Estimates, from a fitted model

# ML-estimated in-plane lattice constant [Å]; ML-estimated atomic volume [Å³]; ML-estimated compression modulus [GPa]; ML-estimated θ_D [K]
TiZn<sub>3</sub>P<sub>2</sub>Pb<sub>3</sub>O<sub>14</sub> (P321): 8.58, 13.4, 83, 331
MgC<sub>6</sub> (P6<sub>3</sub>/mmc): 3.898, 9.2, 133, 668
Ba3LiIrO6 (R-3c): 10.43, 15.3, 89, 296
W0.98Sn0.02Se1.96Te0.02 (P63/mmc): 3.284, 20, 50, 230
SrCeC<sub>2</sub>O<sub>6</sub>F (R3m): 6.271, 12.2, 86, 417
Li<sub>2</sub>Cu<sub>3</sub>B (P4<sub>3</sub>32): 7.13, 12.0, 82, 319
LaCu<sub>3</sub>W<sub>4</sub>O<sub>12</sub> (Im-3): 7.93, 11.6, 196, 418
Ba<sub>0.6</sub>La<sub>0.4</sub>FeO<sub>3</sub> (Pm-3m): 3.964, 12.4, 148, 466